Machine-learning estimates, not calculations

magnesia, interstitial Be (Be_i) diffusion, net charge 0 by surrogate r2SCAN -> migration barrier 1.8 eV
zircon-type hafnium orthosilicate [I41/amd], interstitial As (As_i) diffusion, singly positive by estimated r2SCAN -> migration barrier 0.69 eV
BN [F-43m], Cl migration by the vacancy mechanism, zinc-blende, on N's site, paired with a vacancy of N, charge +3 by surrogate r2SCAN -> migration barrier 7 eV
4H-carborundum [P63mc], interstitial Mn (Mn_i) diffusion, doubly positive by estimated r2SCAN -> migration barrier 2.8 eV